ML estimates for possibly hypothetical materials

Calculations on monoclinic SrCa10Hf8O27 (space group P21/c) with ML-r²SCAN yield an average electron effective mass of 0.9 mₑ.
Calculations on trigonal AcZnSiH (space group P3m1) with ML-r²SCAN yield an average electron effective mass of 0.3 mₑ.
With ML-r²SCAN+rVV10, we obtain for monoclinic Rb2Au2ThTe4 (space group C2/m) an average electron effective mass of 0.6 mₑ.
With ML-r²SCAN, we obtain for orthorhombic RbNaMgP2O7 (space group Pna21) an average electron effective mass of 0.5 mₑ.
With ML-r²SCAN, we obtain for Li4Sn3S8 (space group R-3m) an average electron effective mass of 0.5 mₑ.
With ML-r²SCAN, we obtain for Na3V(SO4)3 (space group R3c) an average electron effective mass of 19 mₑ.
Calculations on AlP2O6NH3F (space group P-1) with ML-r²SCAN yield an average electron effective mass of 0.5 mₑ.
With ML-r²SCAN, we obtain for rhombohedral Cs2Sr2S3 (space group R-3m) an average electron effective mass of 0.5 mₑ.
Calculations on C20H18Br4Cl2I2N2O2 (space group P-1) with ML-r²SCAN+rVV10 yield an average electron effective mass of 5 mₑ.
Calculations on orthorhombic BaBeH4 (space group Pnma) with ML-r²SCAN yield an average electron effective mass of 1.0 mₑ.
With ML-r²SCAN, we obtain for monoclinic Na2Sr8EuSb2AsO18 (space group Pc) an average electron effective mass of 22 mₑ.
Calculations on triclinic C18H15NO4 (space group P-1) with ML-r²SCAN yield an average electron effective mass of 8 mₑ.
Calculations on cubic GeSe (space group Fm-3m) with ML-HSE06+SOC yield an average electron effective mass of 0.13 mₑ.
With ML-r²SCAN+rVV10, we obtain for MgWMo2Se6 (space group C2/m) an average electron effective mass of 0.9 mₑ.
Calculations on VO(PO4) (space group P21/c) with ML-r²SCAN yield an average electron effective mass of 5 mₑ.
Calculations on hexagonal Y3TeO6(BO3) (space group P63) with ML-r²SCAN yield an average electron effective mass of 0.9 mₑ.
With ML-r²SCAN, we obtain for orthorhombic NaRbF3 (space group Pnma) an average electron effective mass of 12 mₑ.
Calculations on monoclinic Sr2YNi2GaO7 (space group P2/m) with ML-r²SCAN yield an average electron effective mass of 0.7 mₑ.
With ML-r²SCAN, we obtain for orthorhombic Sr2Nb2TeO10 (space group Pbca) an average electron effective mass of 2.2 mₑ.
With ML-r²SCAN+rVV10, we obtain for orthorhombic GaAlAsP (space group Pmm2) an average electron effective mass of 0.3 mₑ.
Calculations on orthorhombic ZrV2Ni9O24 (space group Pna21) with ML-r²SCAN+U+rVV10 yield an average electron effective mass of 4 mₑ.
Calculations on triclinic C6H18N4O7S2 (space group P-1) with ML-r²SCAN+rVV10 yield an average electron effective mass of 9 mₑ.
With ML-r²SCAN, we obtain for tetragonal Ti3Be2Zn4O12 (space group P4bm) an average electron effective mass of 2.2 mₑ.
With ML-r²SCAN, we obtain for triclinic Rb2RuO4 (space group P-1) an average electron effective mass of 19 mₑ.